ML estimates for materials that may not exist (not simulated directly).

With ML-DFT (r2SCAN), we obtain for rhombohedral ordered Ba0.25Sr0.75CoSn (R-3m) (remark: without LO-TO splitting) a top zone-centre optical mode of 214 1/cm.
With ML-DFT (r2SCAN), we obtain for RbCa3B18N23 (Cmc21) (remark: without LO-TO splitting) a top zone-centre optical mode of 1585 1/cm.
With ML-r2SCAN+U, we obtain for SrMnGe2O6 (R3) (remark: without LO-TO splitting) a top zone-centre optical mode of 728 1/cm.
Calculations on triclinic CaGe2F6 (P-1) with ML-r2SCAN+rVV10 (remark: without LO-TO splitting) yield a top zone-centre optical mode of 554 1/cm.
With ML-r2SCAN+rVV10, we obtain for orthorhombic ZnBeS2 (Pmc21) (remark: without LO-TO splitting) a top zone-centre optical mode of 586 1/cm.
Calculations on Rb3AsO3S (P21/m) with ML-DFT (r2SCAN) (remark: without LO-TO splitting) yield a top zone-centre optical mode of 876 1/cm.
With ML-r2SCAN+rVV10, we obtain for tetragonal Ba8Bi5At (I-4) (remark: without LO-TO splitting) a top zone-centre optical mode of 117 1/cm.
Calculations on cubic Mg3V5P6WO27 (P-43m) with ML-r2SCAN+U (remark: without LO-TO splitting) yield a top zone-centre optical mode of 1136 1/cm.
With ML-r2SCAN+rVV10, we obtain for Ca6As6P2W3O32 (P-1) (remark: without LO-TO splitting) a top zone-centre optical mode of 1076 1/cm.
Calculations on cubic In4SnS4 (Pa-3) with ML-HSEsol (remark: without LO-TO splitting) yield a top zone-centre optical mode of 319 1/cm.
With ML-r2SCAN+rVV10, we obtain for orthorhombic CsCuTe4 (P212121) (remark: without LO-TO splitting) a top zone-centre optical mode of 181 1/cm.
With ML-DFT (r2SCAN), we obtain for Gd2Te2ClO6F (P21/m) (remark: without LO-TO splitting) a top zone-centre optical mode of 829 1/cm.
With ML-r2SCAN+U, we obtain for Mg2NiMnO6 (Cmc21) (remark: without LO-TO splitting) a top zone-centre optical mode of 745 1/cm.
With ML-DFT (r2SCAN), we obtain for triclinic DyTmZr2O7 (P-1) (remark: without LO-TO splitting) a top zone-centre optical mode of 745 1/cm.
With ML-r2SCAN+U, we obtain for triclinic Dy2Co(SO4)2(TeO3)2 (P-1) (remark: without LO-TO splitting) a top zone-centre optical mode of 1183 1/cm.
With ML-DFT (r2SCAN), we obtain for YIr3 (Pm-3m) (remark: without LO-TO splitting) a top zone-centre optical mode of 192 1/cm.
With ML-DFT (r2SCAN), we obtain for trigonal CaPtTeO6 (P-31c) (remark: without LO-TO splitting) a top zone-centre optical mode of 691 1/cm.
Calculations on cubic AgCr2S4 (Fd-3m) with ML-DFT (r2SCAN) (remark: without LO-TO splitting) yield a top zone-centre optical mode of 372 1/cm.
With ML-r2SCAN+U+rVV10, we obtain for monoclinic NiAl2F8 (C2/c) (remark: without LO-TO splitting) a top zone-centre optical mode of 766 1/cm.
With ML-DFT (r2SCAN), we obtain for Sm2Ge2O7 (C2/m) (remark: without LO-TO splitting) a top zone-centre optical mode of 918 1/cm.
Calculations on monoclinic ThMoO5 (C2/c) with ML-DFT (r2SCAN) (remark: without LO-TO splitting) yield a top zone-centre optical mode of 955 1/cm.
With ML-r2SCAN+U, we obtain for hexagonal YMnO3 (P63cm) (remark: without LO-TO splitting) a top zone-centre optical mode of 709 1/cm.
With ML-DFT (r2SCAN), we obtain for triclinic Ca2TaRh3Se8 (P-1) (remark: without LO-TO splitting) a top zone-centre optical mode of 272 1/cm.
Calculations on monoclinic Li2Ni3FeSc2O8 (C2) with ML-r2SCAN+rVV10 (remark: without LO-TO splitting) yield a top zone-centre optical mode of 597 1/cm.
With ML-r2SCAN+rVV10, we obtain for orthorhombic ordered Mg0.5Hg0.5Te (Pmn21) (remark: without LO-TO splitting) a top zone-centre optical mode of 264 1/cm.
Calculations on orthorhombic Nb2ZnSeF16 (Pnma) with ML-r2SCAN+rVV10 (remark: without LO-TO splitting) yield a top zone-centre optical mode of 779 1/cm.
Calculations on cubic Ga2SiF6 (Fm-3m) with ML-DFT (r2SCAN) (remark: without LO-TO splitting) yield a top zone-centre optical mode of 706 1/cm.
With ML-DFT (r2SCAN), we obtain for triclinic LiSc8(NH)(NH2)3F20 (P1) (remark: without LO-TO splitting) a top zone-centre optical mode of 3463 1/cm.
With ML-r2SCAN+rVV10, we obtain for tetragonal AgInSiTe4 (I-4) (remark: without LO-TO splitting) a top zone-centre optical mode of 347 1/cm.
Calculations on Ca3TiO5 (C2/m) with ML-DFT (r2SCAN) (remark: without LO-TO splitting) yield a top zone-centre optical mode of 744 1/cm.
Calculations on orthorhombic AgZnGaS3 (C222) with ML-r2SCAN+rVV10 (remark: without LO-TO splitting) yield a top zone-centre optical mode of 372 1/cm.
Calculations on IrCu3H6 (Im-3m) with ML-DFT (r2SCAN) (remark: without LO-TO splitting) yield a top zone-centre optical mode of 1803 1/cm.